Provenance: each value below was estimated by a machine-learned model emulating the named method, and none was calculated or measured. Some random noise has been added.

In the case of the Ag(001)/TaN(10-10) (tungsten carbide structure) interface after the addition of 6.5 N atoms per square nanometre (remark: not checked against measurements), the relaxed work of separation (cost per unit area of detaching the film, with the impurity on the more favourable face) from ML-estimated r2SCAN is 1.1 J/m2.
When the Ag(111)/MnP-type NiGe(111) junction incorporating Cl at an areal density of 4.9 nm^-2 (remark: not checked against measurements) is treated with ML-estimated r2SCAN, the relaxed separation work is 0.1 J/m2.
The ML-estimated r2SCAN+rVV10 number for the relaxed work of adhesion of Ru(0001) bonded to C-ended W2C(110) (ζ-Fe2N structure) with 1/2 ML of Ti in between (remark: this method has passed no lab check, and failed one on pairs that react) is 4.7 J/m².
For Ni(001) on MgTiO3(10-14) (ilmenite structure) with C at an areal density of 4.0 nm^-2 where the two meet (remark: this method failed a lab check: a work of adhesion's change between two substrates), the ML-estimated r2SCAN+rVV10 relaxed separation energy per unit area is about 1.4 J/m².
For the Al(111)-on-LaB6(111) (calcium hexaboride structure) interface carrying a sheet density of 4.5e14 F atoms per cm² (remark: not checked against measurements), the ML-estimated r2SCAN interfacial work of separation (both surfaces relaxed, impurity retained by the one that binds it more strongly) is 0.5 J/m2.
ML-estimated r2SCAN+rVV10 relaxed separation energy per unit area for the Sc(0001)/In2O3(110) (bixbyite structure) interface with S at 0.40 monolayer coverage (remark: this method failed a lab check: a work of adhesion's change between two substrates): 5.1 J/m2.
If ML-estimated r2SCAN is used for fluorite-type BaF2(111) covered first with 1.1e15 atoms/cm² of B and then with In(101) (remark: not checked against measurements), the resulting relaxed work of separation is about 0.2 J/m².
In this work, the work of separation after relaxation for Al(111) in contact with LiF(001) (rock salt structure) across an interface containing Mg impurities at 1.0e15 cm⁻² (remark: not checked against measurements) at the ML-estimated r2SCAN level is 0.2 J/m2.
When the K(110)/WSi2(001) (molybdenum disilicide structure) interface with 1.2e15 atoms/cm² of N (remark: not checked against measurements) is treated with ML-estimated r2SCAN, the impurity-modified work of separation is about 1.3 J/m2.
Question: For the CuAu(101)/cuprite-type Cu2O(111) interface after the addition of Mg at a coverage of 0.81 ML (remark: not checked against measurements), what is the relaxed separation work (lower of the values for leaving the impurity on the film or on the substrate) in ML-estimated r2SCAN? Answer: 1.3 J/m².
In ML-estimated r2SCAN+rVV10, the relaxed work of separation (impurity left on the energetically preferred surface) associated with Tl(0001)/delafossite-type PtCoO2(11-20) with 1.12 ML of C between film and substrate (remark: this method has passed no lab check, and failed one on pairs that react) is 0.5 J/m².
Within ML-estimated r2SCAN, the relaxed work of separation (cost per unit area of detaching the film, with the impurity on the more favourable face) for the interface between Ta(110) and In2O3(110) (bixbyite structure) containing 4.1 N atoms per square nanometre (remark: not checked against measurements) comes to 2.4 J/m².
Within the ML-estimated r2SCAN approximation, the impurity-modified work of separation for an interface holding Cr at a coverage of 0.62 ML between Zn(0001) and MoSi2(110) (molybdenum disilicide structure) (remark: not checked against measurements) takes the value 3.37 J/m2.
The value we adopt for the ML-estimated r2SCAN work of separation after relaxation of the Cr(110)/Pd2Si(10-11) (Fe2P structure) stack with B at a dose of 3.5e14 cm^-2 between the layers (remark: not checked against measurements) is 3.6 J/m².
ML-estimated r2SCAN relaxed interfacial work of separation for the Sb(0001)/Hf-ended HfB2(0001) (aluminium diboride structure) interface with a sheet density of 9.8e14 C atoms per cm² (remark: not checked against measurements): 0.81 J/m².
